Estimates from a network trained on simulations for possibly hypothetical materials (not simulated directly):

Within ML-r²SCAN+rVV10, InP(100) covered by RuO2(100) (remark: this method failed a lab check) is found to have a work of separation of 1.89 J/m².
Within ML-r²SCAN+rVV10, Ru(10-10) covered by NbO2(100), coincidence cell 4 (remark: this method failed a lab check) is found to have a work of separation of 2.37 J/m².
TaSb2(10-1) covered by Ag(111), coincidence cell 2 was studied in ML-r²SCAN+rVV10 (remark: this method failed a lab check), where its work of separation equals 1.30 J/m².
Within ML-r²SCAN+rVV10, Im-3m Nb(100) on P63/mmc MnTe(11-20) (remark: this method failed a lab check) is found to have a work of separation of 2.26 J/m².
AlGaN2(100) [wurtzite (11-20)] covered by PdSi(101), coincidence cell 2 was studied in ML-r²SCAN+rVV10 (remark: this method failed a lab check), where its work of separation equals 2.01 J/m².
I-42d AgAlTe2(101) on Fm-3m Li2O(111) was studied in ML-r²SCAN+rVV10 (remark: this method failed a lab check), where its work of separation equals 0.39 J/m².
Within ML-r²SCAN+rVV10, HoAs(100) covered by LaCuO2(01-12) (remark: this method failed a lab check) is found to have a work of separation of 0.98 J/m².
CaIn2P2(10-10) covered by InBi(001), coincidence cell 2 was studied in ML-r²SCAN+rVV10 (remark: this method failed a lab check), where its work of separation equals 0.41 J/m².
Al(110) covered by CuAu(101) was studied in ML-r²SCAN+rVV10 (remark: this method failed a lab check), where its work of separation equals 2.60 J/m².
Within ML-r²SCAN+rVV10, Fm-3m NaCl(100) on Pm-3m LaAlO3(110) (remark: this method failed a lab check) is found to have a work of separation of 0.49 J/m².
P-62m TaN(11-20) on Pnma SrSnO3(101), fit 2 was studied in ML-r²SCAN+rVV10 (remark: this method failed a lab check), where its work of separation equals 1.67 J/m².
Within ML-r²SCAN+rVV10, ZnTe(110) covered by Pd2Ge(10-10), coincidence cell 2 (remark: this method failed a lab check) is found to have a work of separation of 1.10 J/m².
Within ML-r²SCAN+rVV10, R-3m Pt2Te3(0001) on P-3m1 PtS2(0001) (remark: this method failed a lab check) is found to have a work of separation of 0.37 J/m².
Within ML-r²SCAN+rVV10, SrS2(112) covered by AlB2-type YSi2(10-10) (remark: this method failed a lab check) is found to have a work of separation of 0.90 J/m².
Within ML-r²SCAN+rVV10, P-6m2 MoP(10-11) on Pmc21 AlGaN2(100) [wurtzite (11-20)], fit 2 (remark: this method failed a lab check) is found to have a work of separation of 2.29 J/m².
Within ML-r²SCAN+rVV10, SrS2(112) covered by Cu(100) (remark: this method failed a lab check) is found to have a work of separation of 1.42 J/m².